Machine-learning estimates, not calculations

[ML-r2SCAN+rVV10] CsCl-type VTc(111) with a hcp Er(101̄0) overlayer: work of separation W_sep = 3.84 J m⁻²
[ML-r2SCAN+rVV10] hexagonal ZrB₂(101̄1) with an orthorhombic CaAg(111) overlayer: work of separation W_sep = 1.96 J m⁻²
[ML-r2SCAN+rVV10] trigonal HfS₂(0001) with an orthorhombic BaAg₂(112) overlayer (remark: this method failed a lab check: work of separation): work of separation W_sep = 1.07 J m⁻²
[ML-r2SCAN+rVV10] face-centered cubic Au(110) with a cubic V₃Si(110) overlayer: work of separation W_sep = 4.21 J m⁻²
[ML-r2SCAN+rVV10] orthorhombic perovskite NaMgF₃(001) with a cubic Cu₃Au(100) overlayer (remark: this method failed a lab check: work of separation): work of separation W_sep = 0.54 J m⁻²
[ML-r2SCAN+rVV10] tetragonal Nb₅Te₄(110) with a face-centered cubic Pd(110) overlayer: work of separation W_sep = 2.31 J m⁻²
[ML-r2SCAN+rVV10] P42/mnm CoGa3(001) on F-43m ScAuSn(100) (remark: this method failed a lab check: work of separation): work of separation W_sep = 2.65 J m⁻²
[ML-r2SCAN+rVV10] R-3m B13C2(0001) on P63/mmc Ru(10-11): work of separation W_sep = 4.92 J m⁻²
[ML-r2SCAN+rVV10] Pm-3m RuAl(100) on R-3m NaRhO2(0001) (remark: this method failed a lab check: work of separation): work of separation W_sep = 1.29 J m⁻²
[ML-r2SCAN+rVV10] Nowotny–Juza LiZnN(110) with an orthorhombic ScAlO₃(100) overlayer: work of separation W_sep = 1.9 J m⁻²
[ML-r2SCAN+rVV10] P-3m1 BaMg2As2(10-11) on P63mc InN(10-10): work of separation W_sep = 1.17 J m⁻²
[ML-r2SCAN+rVV10] F-43m ZnS(110) on Pm-3m Na3OCl(110): work of separation W_sep = 0.66 J m⁻²
[ML-r2SCAN+rVV10] P4/mmm TiAl(001) on P4/nmm LaCuOSe(102) (remark: this method failed a lab check: work of separation): work of separation W_sep = 2.44 J m⁻²
[ML-r2SCAN+rVV10] tetragonal Fe₂B(211) with a cubic MgAu(100) overlayer: work of separation W_sep = 2.78 J m⁻²
[ML-r2SCAN+rVV10] cubic TiIr₃(100) with a cubic Mo₃Ge(100) overlayer: work of separation W_sep = 4.7 J m⁻²
[ML-r2SCAN+rVV10] orthorhombic AuSn₄(010) with a fcc Cu(111) overlayer: work of separation W_sep = 1.9 J m⁻²